compound & space group & theory & modulus of rigidity (G) [GPa] \\
\hline
Ac$_2$K$_2$SeTe$_3$ & #166 & ML-r2SCAN+D4 & 16.0 \\